Machine-learning estimates, not calculations

SnSe(100) [Pnma]/MnO$_{2}$(100) stack by ML-estimated r2SCAN+rVV10 → work of separation W$_{sep}$ 0.72 J m-2
Sr(111) on VN(110) (rock salt structure) by ML-estimated r2SCAN+rVV10 (remark: this method has passed no lab check, and failed one on pairs that react) → work of separation W$_{sep}$ 2.29 J m-2
Zr$_{5}$Ge$_{3}$(0001)/BaAgP(0001) stack by ML-estimated r2SCAN+rVV10 (remark: this method failed a lab check: work of separation) → work of separation W$_{sep}$ 1.93 J m-2
Ce(001) in contact with Sr-ended SrMoO$_{3}$(001) (cubic perovskite type) by ML-estimated r2SCAN+rVV10 (remark: this method has passed no lab check, and failed one on pairs that react) → work of separation W$_{sep}$ 1.38 J m-2
P63/mcm Mn5Ge3(10-10) on P21/m ZrTe3(001) by ML-estimated r2SCAN+rVV10 → work of separation W$_{sep}$ 0.91 J m-2
Sr$_{3}$As$_{4}$(110)/CrN(100) stack by ML-estimated r2SCAN+rVV10 → work of separation W$_{sep}$ 1.04 J m-2
Sn(110)/AgInO$_{2}$(01-12) stack by ML-estimated r2SCAN+rVV10 (remark: this method failed a lab check: work of separation) → work of separation W$_{sep}$ 0.97 J m-2
ScSb(100)/CdSnAs$_{2}$(100) stack by ML-estimated r2SCAN+rVV10 (remark: this method failed a lab check: work of separation) → work of separation W$_{sep}$ 0.72 J m-2
Ag(111)/VNi$_{3}$(001) stack by ML-estimated r2SCAN+rVV10 → work of separation W$_{sep}$ 3.17 J m-2
FeAs$_{2}$(101)/SrS(100) stack by ML-estimated r2SCAN+rVV10 → work of separation W$_{sep}$ 0.76 J m-2
Hf$_{2}$S(0001)/TlErS$_{2}$(0001) stack by ML-estimated r2SCAN+rVV10 (remark: this method failed a lab check: work of separation) → work of separation W$_{sep}$ 1.45 J m-2
Zr$_{5}$Si$_{3}$(10-10)/Be(10-11) stack by ML-estimated r2SCAN+rVV10 → work of separation W$_{sep}$ 3.33 J m-2